* VRuC6N6O8 [R3m, no. 160]: ML-r2SCAN+rVV10, averaged at 300 K mean hole effective mass m_h* 13.0 m_0